Rough figures, taken from calculations and perturbed at random.

In this work, the valence band offset of SrCaSn with respect to InSb for SrCaSn(100) on InSb(111)A at the approximate r2SCAN+rVV10 with HSE06 band edges level is -0.30 eV.
Result for interstitial Ge (Ge_i) diffusion in zinc-blende boron nitride (doubly positive), approximate DFT-HSE06 level, migration energy (Em) for three-dimensional transport: 4.82 eV.
For the valence band offset of In0.1875Al0.8125As with respect to Al0.375Ga0.625As0.9375Sb0.0625 for In0.1875Al0.8125As/Al0.375Ga0.625As0.9375Sb0.0625 on AlAs(001), the approximate HSE06+SOC value is about -0.45 eV.
In approximate r2SCAN+rVV10 with HSE06 band edges, the electron barrier height associated with P4/mmm TaRu(110) on C2/m HgCdO2(100) (remark: this method failed a lab check: a barrier's change between two metals on one substrate) is about 0.18 eV.
For the Ru (11-22) grain boundary with S at interstitial site 2, the approximate DFT-r2SCAN grain boundary segregation energy per defect is about 0.2 eV.
In this work, the electron barrier height for a Hf2Ga/ZnO(000-1) Schottky junction (remark: this method failed its lab check) at the approximate r2SCAN with HSE06 band edges level is about -0.2 eV.
In the case of diffusion of the B_Al-v_Al complex in wurtzite aluminium nitride (triply negative), the migration energy in the (0 0 1) plane from approximate DFT-r2SCAN is 2.11 eV.
With exchange and correlation described by approximate DFT-r2SCAN, the E(d = 3.98 Å) − E(nearest pair) for q = -1 (lowest found) for a N dopant on a S site neighboring a W dopant on a Mo site (N_S–W_Mo) in 2H-molybdenum(IV) sulfide (P6_3/mmc, no. 194) is about 0.10 eV.
The approximate r2SCAN+rVV10 with HSE06 band edges prediction for the valence band offset of YPtSb with respect to CdZnTe2 of YPtSb(110) on CdZnTe2(100) [zincblende (110)] is 1.64 eV.
This section concerns a F dopant on an O site neighboring a Sc dopant on a Hf site (F_O–Sc_Hf) in monoclinic hafnium dioxide (P2_1/c, no. 14), whose E(d = 4.28 Å) − E(nearest pair) for q = 0 (lowest found) in approximate DFT-r2SCAN is about 0.38 eV.
Here the binding energy Eb for Ca_Hf⁰ + In_Hf⁰ ⇌ (Ca_Hf–In_Hf)⁰ (> 0 is attractive) for Ca on Hf's site next to In on Hf's site in monoclinic HfO2 (P21/c) (remark: the host may rearrange around Ca_Hf–In_Hf(0); the host may rearrange around Ca_Hf(0)) is given by approximate DFT-r2SCAN as 0.39 eV.
